Calculated results with some random noise added

crystal & space group & system & method & remark & result \\
\hline
hafnon, HfSiO4 & - & Ti_Hf substitutional defect and a vacancy on the O sublattice side by side & approximate HSE06 & some electrons of Ti_Hf–v_O(-3) may be the host's own & charge-conserving binding energy for Ti_Hf(-1) + v_O(-2) → Ti_Hf–v_O(-3) 0.21 eV \\
Hf0.5Zr0.5O2 in hafnia's polar orthorhombic form, with Hf and Zr in alternate (001) planes & - & scandium on the hafnium site next to tungsten substituting for hafnium & approximate HSE06 & - & fixed-charge binding energy for Sc_Hf(0) + W_Hf(+2) → Sc_Hf–W_Hf(+2) -0.05 eV \\
rutile GeO2 & P42/mnm & F on O's site next to a vacancy of Ge & approximate HSE06 & the host may rearrange around F_O–v_Ge(0); F_O–v_Ge can rearrange into a lower defect; v_Ge(0) can rearrange into a lower defect; the host may rearrange around v_Ge(0); v_Ge can rearrange into a lower defect & binding energy, neutral complex from neutral partners 4.28 eV \\
rutile SnO2 & P42/mnm & nearest-neighbour pair of one Sb atom in place of a host Sn atom and Ga occupying one Sn site & approximate HSE06 & - & Fermi-level-dependent binding energy at the conduction band's bottom 0.63 eV \\
sapphire (Al2O3) & - & C on the Al site next to Ga in place of one Al atom & approximate HSE06 & C_Al–Ga_Al(-5) can rearrange into a lower defect; C_Al–Ga_Al(-5) has rearranged away from the named sites; the host may rearrange around C_Al–Ga_Al(-5); some electrons of C_Al–Ga_Al(-5) may be the host's own; C_Al–Ga_Al(-5) may not be converged; the host may rearrange around C_Al(-3); some electrons of Ga_Al(-2) may be the host's own & charge-conserving binding energy for C_Al(-3) + Ga_Al(-2) → C_Al–Ga_Al(-5) 1.73 eV \\
crystalline InGaZnO4, with Ga and Zn ordered in rows & - & O vacancy beside Zn at a Ga site & approximate HSE06 & - & binding energy when E_F lies at the conduction band's bottom 0.29 eV \\
monoclinic HfO2 & - & Nb_Hf substitution next to the O vacancy & approximate HSE06 & - & complex binding energy for total charge -2 0.97 eV \\
alpha-quartz SiO2 & P3221 & nearest-neighbor pair of a Li interstitial and Ge at a Si site & approximate HSE06 & - & binding energy of the complex formed via Ge_Si(0) + Li_i(+1) → Ge_Si–Li_i(+1) 0.17 eV \\
cubic Y2O3 & Ia-3 & nearest-neighbor pair of an extra, interstitial O atom and F replacing an O atom & approximate HSE06 & the host may rearrange around F_O–O_i(+1) & charge-conserving binding energy for F_O(+1) + O_i(0) → F_O–O_i(+1) 0.2 eV \\
bixbyite In2O3 & - & F_O-F_O pair & approximate HSE06 & - & pair binding energy (F_O(+1) + F_O(+1) → F_O–F_O(+2)) -0.24 eV \\
diamond cubic Si & Fd-3m & As_Si-F_i complex & approximate HSE06 & - & binding energy of the pair in charge state +2 -0.76 eV \\
monoclinic ZrO2 & - & single Sr atom replacing Zr paired with the Ti_Zr substitutional defect at nearest-neighbour distance & approximate HSE06 & - & energy released by the reaction Sr_Zr(-2) + Ti_Zr(0) → Sr_Zr–Ti_Zr(-2) 0.27 eV \\
4H-SiC & - & Be_Si-Mg_Si complex & approximate HSE06 & - & binding energy (positive if they attract) (Be_Si(-1) + Mg_Si(-1) → Be_Si–Mg_Si(-2)) 0.34 eV \\
hexagonal La2O3 & - & nearest-neighbor pair of a hydrogen atom at an interstitial site and a vacant oxygen site & approximate HSE06 & a level of v_O(-1) may be missing & binding energy of the pair in charge state -2 0.14 eV \\
β-Ga2O3 & - & Fe_Ga-In_Ga pair & approximate HSE06 & - & binding energy (attraction positive) for Fe_Ga(-1) + In_Ga(0) → Fe_Ga–In_Ga(-1) -0.19 eV \\
zircon-type ZrSiO4 & - & substitutional La on the Zr sublattice paired with an O vacancy & approximate HSE06 & - & binding energy for La_Zr(-1) + v_O(+2) → La_Zr–v_O(+1) 0.9 eV \\